Surrogate-model predictions

ML-predicted r2SCAN gives the 0 state of Pt on interstitial sites in rhombohedral YOF a migration barrier of 1.43 eV.
surrogate r2SCAN predicts that interstitial Co diffusion in ZnSe (F-43m) (zinc-blende, charge +3) has a migration barrier of 0.78 eV.
estimated r2SCAN predicts that Sb interstitial with charge +1 in wurtzite BeO has a migration energy of 1.16 eV.
ML-r2SCAN gives Ga(N) diffusing via V(N) carrying total charge -1 in Si2N2O (Cmc21) (orthorhombic) a migration barrier of 4.2 eV.
ML-predicted r2SCAN gives interstitially diffusing Sb [0] in zinc-blende CdTe a hopping barrier for long-range diffusion of 0.51 eV.
surrogate r²SCAN predicts that vanadium interstitial migration in gallium(III) antimonide (charge state 0) has a migration barrier of 0.93 eV.
ML-predicted HSE06 gives Fe on interstitial sites [+3] in SiC (F-43m) (3C) an activation energy for migration of 3.01 eV.
estimated HSE06 predicts that S_i in charge state +2 in ZnTe (zinc-blende) has a migration barrier of 0.79 eV.
ML-r2SCAN gives N_i(-3) in InP (zinc-blende) a migration barrier of 1.6 eV.
estimated r2SCAN gives interstitial Ta atoms with charge +5 in Y3Al5O12 (Ia-3d) (garnet) a diffusion barrier of 1.82 eV.
estimated HSE06 gives migration of interstitial iron in SnO2 (P42/mnm) (rutile, charge +3) a diffusion barrier of 0.55 eV.
surrogate r2SCAN predicts that diffusing Br interstitials in the +1 charge state in AlAs (zinc-blende) has a long-range migration barrier of 1.33 eV.
ML-predicted r2SCAN gives interstitially diffusing Re in charge state +1 in InGaAs2 (ordered zinc-blende) a migration barrier of 0.8 eV.
ML-r2SCAN gives interstitially diffusing Te carrying total charge +2 in Al2O3 (C2/m) (θ-phase) a kinetic barrier to long-range diffusion of 0.84 eV.
ML-predicted r2SCAN predicts that Ta(i) with charge +1 in wurtzite AlN has a rate-limiting migration barrier of 1.83 eV.
ML-r2SCAN predicts that Cr_i, q = +1 in C (diamond-cubic) has a rate-limiting migration barrier of 1.63 eV.
surrogate r2SCAN gives N interstitial in charge state +1 in α-quartz SiO2 a migration barrier of 1.36 eV.
surrogate r2SCAN gives Be_Ir bound to a nearest-neighbour Ir vacancy in fcc Ir a migration barrier of 1.81 eV.
ML-r2SCAN predicts that Cl migration by the vacancy mechanism in Rh (Fm-3m) (fcc, on Rh's site, paired with a vacancy of Rh) has a migration barrier of 1.23 eV.
estimated r2SCAN predicts that W on interstitial sites in the +2 charge state in MoS2 (bulk 2H) has a long-range migration barrier of 1.3 eV.
ML-estimated HSE06 predicts that the Fe_Hf-V_Hf pair in charge state -3 in HfO2 (monoclinic) has a rate-limiting migration barrier of 2.93 eV.
surrogate r2SCAN gives Y on the Zn site paired with a Zn vacancy, q = -1 in wurtzite ZnO a long-range migration barrier of 1.28 eV.
ML-predicted r2SCAN predicts that the Ca interstitial in charge state +2 in rhombohedral LiTaO3 has a diffusion barrier of 1.91 eV.
ML-r2SCAN predicts that the Sr_Sc–V_Sc complex [-4] in bixbyite Sc2O3 has an energy barrier for diffusion (excluding formation) of 2.6 eV.
ML-predicted HSE06 predicts that the -1 state of H in interstitial configuration in LaAlO3 (rhombohedral) has a migration barrier of 1.02 eV.
ML-estimated r2SCAN gives Cr interstitial carrying total charge +3 in WS2 (bulk 2H) an activation energy for migration of 1.36 eV.
estimated HSE06 gives Ti interstitial with charge +2 in Si (Fd-3m) (diamond-cubic) an activation energy for migration of 1.56 eV.
ML-r2SCAN gives substitutional La on the Mo sublattice diffusing with a Mo vacancy in Mo (Im-3m) (bcc) a rate-limiting migration barrier of 1.8 eV.
ML-estimated HSE06 gives diffusing Hf interstitials [+1] in Si3N4 (P63/m) (β-phase) a migration enthalpy of 1.04 eV.
ML-HSE06 gives mobile interstitial Br [+3] in zinc-blende GaAs a rate-limiting migration barrier of 1.66 eV.
ML-predicted r2SCAN predicts that W_i, q = +4 in GeO2 (P42/mnm) (rutile) has a hopping barrier for long-range diffusion of 1.99 eV.
ML-estimated HSE06 predicts that Mo substituting Ti and migrating via a Ti vacancy with charge -2 in TiO2 (rutile) has a hopping barrier for long-range diffusion of 2.35 eV.